Calculated results with some random noise added

approximate HSE06 predicts that a complex of aluminum in place of one gallium atom and an extra, interstitial gallium atom in wurtzite GaN (remark: the host may rearrange around Al_Ga–Ga_i(+1)) has a binding energy (positive if they attract) (between neutral defects) of 0.4 eV.

approximate HSE06 predicts that Cl substituting for C adjacent to substitutional Al on the Si site in 4H-SiC has a binding energy (attraction positive) for Al_Si(-1) + Cl_C(0) → Al_Si–Cl_C(-1) of 0.86 eV.